Surrogate-model predictions

Within ML-estimated r2SCAN+rVV10, Os(10-11) (P6_3/mmc)/Cu2ZnSnS4(100) (I-4) (remark: this method failed a lab check: work of separation) is found to have a work of separation of 2.6 J/m². Within ML-estimated r2SCAN+rVV10, Au(110) (Fm-3m)/ZrO2(110) (Pca2_1) (remark: this method failed a lab check: work of separation) is found to have a work of separation of 1.1 J/m². Pt(110) (Fm-3m)/BaSnO3(110) (Pm-3m) was studied in ML-estimated r2SCAN+rVV10 (remark: this method failed a lab check: work of separation), where its work of separation equals 1.9 J/m². HfO2(100) (P4_2/nmc)/ZnWO4(010) (P2/c) was studied in ML-estimated r2SCAN+rVV10, where its work of separation equals 1.2 J/m².